formula & space group & functional & result \\
\hline
monoclinic Sr19Li3Ac6Ta3O38 & P21/c, No. 14 & ML-DFT (r2SCAN) & hole effective mass mp* 6 mₑ \\
monoclinic Sr2AgScS4 (strontium silver scandium sulfide) & P2/m, No. 10 & ML-r2SCAN+rVV10 & hole effective mass mp* 0.7 mₑ \\
trigonal ordered Sr2Mg0.5Zn0.5F6 & P-3m1, No. 164 & ML-DFT (r2SCAN) & hole effective mass mp* 10 mₑ \\
orthorhombic YWN3 (yttrium tungsten nitride) & Ama2, No. 40 & ML-DFT (r2SCAN) & hole effective mass mp* 1.2 mₑ \\
trigonal Nd2O2S & P-3m1, No. 164 & ML-r2SCAN+rVV10 & hole effective mass mp* 1.3 mₑ \\
rhombohedral AgRhS2 (silver rhodium sulfide) & R3m, No. 160 & ML-HSE06 with spin-orbit coupling where it matters, averaged at 300 K, over all directions & average hole effective mass (HSE06) 1.4 mₑ \\
tetragonal Rb2AgAuBr2Cl4 & I4/mmm, No. 139 & ML-r2SCAN+rVV10 & hole effective mass mp* 0.4 mₑ \\
orthorhombic K3Si3P15H4 & Pbca, No. 61 & ML-r2SCAN+rVV10 & hole effective mass mp* 2.4 mₑ \\